Learned estimates of DFT results for known or invented materials (not simulated directly):

F-43m TiPtSn(100) on I4/mmm Gd2BiO2(001) was studied in ML-r2SCAN+rVV10 (remark: this method failed a lab check), where its interface separation energy equals 2.63 J/m².
Within ML-DFT-r2SCAN, a PbTa gate electrode on a-ZrO$_2$, interfacial oxygen 7 nm⁻² (remark: a learned potential made the glass) is found to have a W$_{sep}$ (unrelaxed) of 2.37 J/m².